# ML estimates (not simulated directly)

Q: What does ML-r2SCAN+U give for NiSiO2 (#166)?
A: The bulk modulus is 191 GPa.

Task: estimate the ML-DFT-r2SCAN result for the (105) surface of Fe2Co2Al (I4/mmm).
Answer: work function 4.81 eV